Estimates, from a fitted model

# ML-estimated resistivity [μΩ cm]; ML-estimated atomic volume Ω [Å³]
GdAgSi3 | 51, 18.45
Ce$_2$CoGa$_9$Si$_2$ | 49.1, 18.27
GePtTa | 225, 15.66
Bi$_2$HoTi$_2$ | 106, 23.3
YSn1.1Ge0.9 | 41.2, 23.5
As$_3$BiCa$_2$Cu | 82, 23.6
Cr$_3$Cu (Pm-3m) | 65, 12.26
CV$_8$ | 64, 12.71